Estimated by a model fitted to DFT

[surrogate r2SCAN+rVV10] SrHfO3(001) covered by SrPd2(100) (remark: this method failed a lab check: work of separation): W_sep = 1.49 J/m2